Learned estimates of DFT results for real and hypothetical materials

When Ti<sub>2</sub>MoSe (space group Fm-3m) is calculated with ML-DFT (r2SCAN), the bulk modulus is 161 GPa.
We ran ML-DFT (r2SCAN) on Cu10Si3B (space group Pc) and found that its bulk modulus is 158 GPa.